At the ML-DFT (r2SCAN) level, Ti2O(VO4)2 (P-1, No. 2) shows an optical dielectric constant of 5.4.